# Learned estimates of DFT results

formula; symmetry; theory; static ε_r
TiV2O4; No. 74; ML-r²SCANh; 19.0
BaTi4O9; Pmmn; ML-DFT-r2SCAN; 43.0
NaTaWO6; Pnma; ML-DFT-r2SCAN; 46.5
S5O12; No. 60; ML-r²SCAN+U, with HSE06's ε∞; 5.69
NaLi2Au2BrF14; No. 154; ML-DFT-r2SCAN; 5.30
CaMg2Sb2; P-3m1; ML-r²SCAN and r²SCAN+rVV10; 14.6
SrPaNbO6; No. 33; ML-DFT-r2SCAN; 28.7
pyrochlore Cd2Ta2O7; -; ML-DFT-HSE06; 124
NiScAlS4; No. 62; ML-r²SCAN and r²SCAN+rVV10; 13.3
Sr2LaTaO6; C2/m; ML-DFT-HSE06; 32.1
ordered Cs0.5KRb1.5SiF7; No. 127; ML-DFT-r2SCAN; 6.45
Sr4BaS5; I4/mmm; ML-r²SCAN and r²SCAN+rVV10; 11.1
CsTmSi3Ge6S20; R-3m; ML-HSEsol; 6.7
InGeAsS; No. 156; ML-r²SCAN and r²SCAN+rVV10; 11.1
CaRu(BO3)2; No. 4; ML-r²SCAN+U and HSE06; 10.3
TlAlO3; No. 167; ML-DFT-r2SCAN; 22.1